These calculated values have been blurred a little, so none is exact

Formula & Space group & Case & Method & Remark & Result \\
\hline
zinc-blende GaAs & F-43m & Ga vacancy & approximate HSE06 & v_Ga can rearrange into a lower defect & transition level above valence band (0/-1) -0.08 eV \\
wurtzite ZnO & - & vacancy on the zinc sublattice next to silver substituting for zinc & approximate HSE06 & - & transition level above valence band (0/-1) 1 eV \\
β-Ga$_{2}$O$_{3}$ & - & vacancy on the gallium sublattice next to magnesium substituting for gallium & approximate HSE06 & Mg_Ga–v_Ga(-3) may not be converged; Mg_Ga–v_Ga(-4) may not be converged; Mg_Ga–v_Ga can rearrange into a lower defect & transition level above valence band (-3/-4) 2.92 eV \\
wurtzite BeO & P63mc & Li on Be's site next to a vacancy of Be & approximate HSE06 & Li_Be–v_Be can rearrange into a lower defect & transition level above valence band (-1/-2) 2.04 eV \\